Machine-learning estimates, not calculations

When a Pm3̄m CoGa(111)/I4/mcm Hf₂Si(211) junction is calculated with ML-predicted r2SCAN+rVV10, the work of separation is 4.45 J/m².
When a R3̄m Bi(0001)/Fd3̄m HfW₂(111) junction is calculated with ML-predicted r2SCAN+rVV10, the work of separation is 2.75 J/m².
When a P6₃/mmc Ti₃AlC₂(0001)/C2/c CaAl₄O₇(111̄) junction is calculated with ML-predicted r2SCAN+rVV10 (remark: this method failed a lab check: work of separation), the work of separation is 2.82 J/m².
When P6222 TaGe2(0001) on Fm-3m KCl(110) is calculated with ML-predicted r2SCAN+rVV10 (remark: this method failed a lab check: work of separation), the work of separation is 0.63 J/m².
When a P6₃/mcm Mn₅Ge₃(101̄0)/I4₁md TaAs(001) junction is calculated with ML-predicted r2SCAN+rVV10, the work of separation is 3.75 J/m².
We ran ML-predicted r2SCAN+rVV10 on an Ir(001)/ZrO₂(110) (polar orthorhombic hafnia structure) stack (remark: this method failed a lab check: a work of adhesion's change between two substrates) and found that its work of separation is 1.82 J/m².
When a Pnnm Pd₂B(110)/P6₃/mmc Sm(0001) junction is calculated with ML-predicted r2SCAN+rVV10, the work of separation is 3.07 J/m².
We ran ML-predicted r2SCAN+rVV10 on an I4₁/amd YSi₂(001)/F4̄3m ScPtSb(100) junction (remark: this method failed a lab check: work of separation) and found that its work of separation is 2.13 J/m².
We ran ML-predicted r2SCAN+rVV10 on a Pm3̄n Nb₃Ge(100)/P6₃/mmc BN(0001) junction (remark: this method failed a lab check: work of separation) and found that its work of separation is 0.51 J/m².
We ran ML-predicted r2SCAN+rVV10 on a Pm3̄m TmTl(110)/Fd3̄m YNi₂(100) junction and found that its work of separation is 2.59 J/m².
We ran ML-predicted r2SCAN+rVV10 on a R3̄m RbLuO₂(101̄4)/R3̄m RbHoSe₂(101̄4) junction and found that its work of separation is 0.68 J/m².
We ran ML-predicted r2SCAN+rVV10 on Pnma Nb2C(011) on P-6m2 MoP(10-11) and found that its work of separation is 3.41 J/m².
We ran ML-predicted r2SCAN+rVV10 on an I4/mmm Ba₂PbO₄(110)/P6/mmm Li₃N(101̄0) junction and found that its work of separation is 1.27 J/m².
When a Fm3̄m Ag(111)/P2₁3 PdGa(100) junction is calculated with ML-predicted r2SCAN+rVV10, the work of separation is 2.04 J/m².
We ran ML-predicted r2SCAN+rVV10 on a Fm3̄m ScSe(100)/F4̄3m SiGe(110) junction (remark: this method failed a lab check: work of separation) and found that its work of separation is 1.7 J/m².
We ran ML-predicted r2SCAN+rVV10 on a Fm3̄m Co₂MnAl(100)/P4/nmm BiOF(001) junction (remark: this method failed a lab check: work of separation) and found that its work of separation is 1.36 J/m².
We ran ML-predicted r2SCAN+rVV10 on a Cmcm V₂B₃(111)/Fm3̄m Pb(111) junction and found that its work of separation is 1.89 J/m².
When R-3m Sb(0001) on F-43m SiC(110) is calculated with ML-predicted r2SCAN+rVV10 (remark: this method failed a lab check: work of separation), the work of separation is 1.35 J/m².
We ran ML-predicted r2SCAN+rVV10 on a Fm3̄m Rh(111)/R32 Ni₃Se₂(011̄2) junction and found that its work of separation is 2.17 J/m².
When an I4/mmm Gd₂BiO₂(103)/P6₃/mmc Cd(101̄0) junction is calculated with ML-predicted r2SCAN+rVV10, the work of separation is 0.67 J/m².
We ran ML-predicted r2SCAN+rVV10 on Pm-3m TiTc(110) on Fd-3m LaPt2(110) and found that its work of separation is 3.68 J/m².
We ran ML-predicted r2SCAN+rVV10 on a R3̄ MgPSe₃(0001)/R3̄m AgScO₂(0001) junction and found that its work of separation is 0.84 J/m².
We ran ML-predicted r2SCAN+rVV10 on a Pbcn Rh₂O₃(100)/I4₁/a SrWO₄(001) junction and found that its work of separation is 1.91 J/m².
When a P6₃/mmc Ti₃Al(0001)/R3̄ ZnTiO₃(0001) junction is calculated with ML-predicted r2SCAN+rVV10 (remark: this method failed a lab check: work of separation), the work of separation is 2.34 J/m².
We ran ML-predicted r2SCAN+rVV10 on a Fm3̄m TbAs(100)/R3m KNO₃(112̄0) junction (remark: this method failed a lab check: work of separation) and found that its work of separation is 0.7 J/m².
When P-3m1 CaMg2Bi2(0001) on Pnma SrSnO3(010) is calculated with ML-predicted r2SCAN+rVV10, the work of separation is 2.05 J/m².
We ran ML-predicted r2SCAN+rVV10 on a P4/mmm TiAlN₂(110) [rock salt (100)]/I4/mmm Pt₂Si(100) junction and found that its work of separation is 2.04 J/m².
When a Fm3̄m LiH(100)/Fm3̄m CaF₂(111) junction is calculated with ML-predicted r2SCAN+rVV10, the work of separation is 0.37 J/m².
We ran ML-predicted r2SCAN+rVV10 on a Fm3̄m Au(111)/R3̄m Bi₃Se₄(0001) junction and found that its work of separation is 0.69 J/m².
We ran ML-predicted r2SCAN+rVV10 on a Pm3̄m NdZn(110)/Fm3̄m PtSn₂(110) junction and found that its work of separation is 2.16 J/m².
We ran ML-predicted r2SCAN+rVV10 on Cmcm InVO4(010) on Cmcm Sr2Ta2O7(010) and found that its work of separation is 0.71 J/m².
When a P6/mmm LaCu₂(0001)/R3m ZrCl₂(0001) junction is calculated with ML-predicted r2SCAN+rVV10 (remark: this method failed a lab check: work of separation), the work of separation is 0.43 J/m².